A fitted model's guesses for possibly hypothetical materials (not simulated directly):

crystal; space group; functional; result
Au2NiSnO6; R3; ML-r2SCAN+U; hole mass 4 m_e
SrCaHfO4; Cmcm; an ML model of a calculation of effective masses (r2SCAN on HSE06's structure, without spin-orbit coupling); mean hole mass 2.0 mₑ
Cd2ZrSe4; P6_3/mmc; ML-r2SCAN+rVV10; hole mass 0.6 m_e
K3V2AgF14; P1; ML-DFT (r2SCAN); hole mass 22 m_e
HgCd3Se4; P-43m; ML-r2SCAN, averaged at 300 K, over all directions; mean hole mass 0.7 mₑ
LiCa2Br5; Cmcm; ML-r2SCAN+rVV10; hole mass 2.4 m_e
SiSb4Se8; F-43m; ML-r2SCAN+rVV10; hole mass 0.7 m_e
C16H17NO6; P-1; ML-r2SCAN+rVV10; hole mass 11 m_e
SrCoF4; I4_1/a; ML-r2SCAN+U; hole mass 35 m_e
gamma-TCP; -; ML-DFT (r2SCAN); hole mass 2.7 m_e
Bi2NiSiS6; P1; ML-r2SCAN+rVV10; hole mass 1.8 m_e
La2Cu2MoPtO7; Pmn2_1; ML-DFT (r2SCAN); hole mass 2.1 m_e
ScAlTe3; Cmc2_1; ML-HSE06 with spin-orbit coupling where it matters, averaged at 300 K, over all directions; mean hole mass in HSE06 0.5 mₑ
Ca3Fe2Co4P9H9O27; P-1; ML-r2SCAN+U; hole mass 34 m_e
NaH2AsO4; Ccce; ML-r2SCAN+rVV10, averaged at 300 K; mean hole mass 7 mₑ
lithium samarium molybdate (LiSmMo2O8); P2/c; ML-DFT (r2SCAN); hole mass 4 m_e
Mn2Se3O8; P63mc; ML-r2SCAN+U; hole mass 11 m_e
YGdTeO5; Pbca; ML-DFT (r2SCAN); hole mass 3.0 m_e
Ca10Al6C13N30; P1; ML-DFT (r2SCAN); hole mass 5 m_e
LaAgTeSe; P21/c; ML-r2SCAN+rVV10; hole mass 0.5 m_e
K3ZnH5; I4/mcm; ML-DFT (r2SCAN); hole mass 1.5 m_e
Fr9Cs2Rb4MnRh2O18; Pc; ML-DFT (r2SCAN); hole mass 14 m_e
LaMgInSe3; Cmc21; ML-r2SCAN+rVV10; hole mass 0.9 m_e
double perovskite Sr2CaWO6; P2_1/c; ML-r2SCAN+rVV10; hole mass 6 m_e
SrMgO2; P4/mmm; ML-DFT (r2SCAN); hole mass 1.2 m_e
potassium hexafluorobromate (KBrF6); R-3m; ML-DFT (r2SCAN); hole mass 4 m_e
NaSbS2; C2/c; ML-r2SCAN, averaged at 300 K, over all directions; mean hole mass 0.3 mₑ
TlAgSrBr6; P312; ML-r2SCAN+rVV10; hole mass 2.7 m_e
SrSn(PO4)2; P-3; ML-DFT (r2SCAN); hole mass 2.9 m_e
Ba8Ta4Mn3O22; Cmmm; ML-r2SCAN+U; hole mass 2.0 m_e
Fr2MgF4; I4/mmm; ML-DFT (r2SCAN); hole mass 6 m_e
AgMn(SO4)2; P-1; ML-DFT (r2SCAN); hole mass 6 m_e